Approximate values from a learned model for materials that may not exist:

Calculations on Hf₅VB₄N₅ (I4/mmm) with ML-r2SCAN+rVV10 yield a plasma frequency of 3.98 eV.
With ML-DFT-r2SCAN, we obtain for La18In6Fe2Co5 (R3) a plasma frequency of 1.48 eV.
Calculations on SrHf₇Mn₅Sb₃ (Cmme) with ML-DFT-r2SCAN yield a plasma frequency of 2.08 eV.
With ML-r2SCAN+rVV10, we obtain for Ca₆Ge₂AsSr₃ (C2/m) a plasma frequency of 1.36 eV.
Calculations on Eu2Cu6P5 (I4/mmm) with ML-DFT-r2SCAN yield a plasma frequency of 2.80 eV.
Calculations on Y₂MgCoCu₂Pd₂ (C2/m) with ML-DFT-r2SCAN yield a plasma frequency of 2.98 eV.
Calculations on Y₃Pd₇P₄ (C2/m) with ML-DFT-r2SCAN yield a plasma frequency of 2.56 eV.
With ML-DFT-r2SCAN, we obtain for Sc₄Ag₃In (P4/mmm) a plasma frequency of 4.05 eV.